Estimates, from a fitted model

# ML-estimated band gap [eV]
LiBi₀.₉₉Zn₀.₀₁S₂ is 0.52
Bi₂Se₀.₆₆Te₂.₃₄ is 0.23
CdSe₀.₂₃S₀.₇₇ is 2.22
Na1.92Li0.08Nb4Se4O19 is 3.58
Ca₂O₆SZn is 5.86
KZr₂As₃O₁₂ is 4.87
Rb₀.₉₅Cs₀.₀₅YTe₂O₆ is 3.63
Ni₀.₇₈Cu₀.₂₂Ti₂O₅ is 2.20
Ba₀.₁₄Ge₀.₈₆Te is 0.64
Nb₂Fe₄S₁.₈O₇.₂ is 1.47
AlS is 2.64
La2NdOsO6 is 0.53
NaSnSb is 0.38
Rb₉Bi₁₃O₂₄ is 2.75
ZnO₀.₈₅N₀.₁₅ is 2.72
Cu0.132Ag0.018Bi2Se3 is 0.63
Pr3Nb0.8Ir0.2O7 is 2.30
Cd0.4Zn0.6Sc2S4 is 2.12
R-3m TlBiSeTe0.5S0.5 is 0.19
Gd₂O₂CCl₂ is 4.14
P4/nmm BaAgSF is 2.79
Hg₂YGaTe₅ is 0.85
CaCoBrO₂ is 2.57
Zn0.97Cd0.03S is 3.57